Surrogate-model predictions

disilicon dinitride oxide (110) (Cmc21) with a Ti2AlC(0001) (P63/mmc) overlayer; surrogate r2SCAN+rVV10 (remark: this method failed a lab check: work of separation); work of separation per unit area: 3.2 J/m^2
rubidium iodide (110) (Fm-3m) with a tantalum diboride (10-12) (P6/mmm) overlayer; surrogate r2SCAN+rVV10 (remark: this method failed a lab check: work of separation); work of separation per unit area: 0.7 J/m^2